1. Be (Im-3m), dilute Bi solute: ML-r2SCAN dissolution energy from the elemental solute 4.78 eV
2. hexagonal Ni2Bi (P-62m, No. 189): ML-r2SCAN predicted E_gap 0.00 eV
3. orthorhombic KRbGd2Te4O16 (Pnnm, No. 58), (120) surface plane: ML-r2SCAN+rVV10 surface energy γ 1.10 J/m2
4. orthorhombic Zr2GeSe3S3 (Cmmm, No. 65): ML-HSE06 predicted E_gap 0.70 eV